Output of a DFT surrogate for possibly hypothetical materials

Calculations on TaVW₄Mo₂ [P4mm] with ML-DFT-r2SCAN yield a plasma frequency of 6.41 eV.
Calculations on Sr₃Te₄Al₇ [C2/m] with ML-DFT-r2SCAN yield a plasma frequency of 2.38 eV.